Task: estimate the ML-r2SCAN result for SrPtZn2Sn [Pm-3m].
Answer: K_0 75 GPa

Q: What does ML-HSE06, on the structure from r²SCAN give for CdInF3 [P63/mmc]?
A: The high-frequency dielectric constant (HSE06) is 3.36.

Task: estimate the ML-r²SCAN+rVV10 with HSE06 band edges result for rhombohedral Sb2Te3(0001) covered by pyrite-type PdSb2(100) (remark: this method failed a lab check).
Answer: n-type Schottky barrier -0.09 eV

Q: What does ML-HSE06+D3 give for Rb3Sb [Fm-3m]?
A: The ΔH_f is -0.46 eV per atom.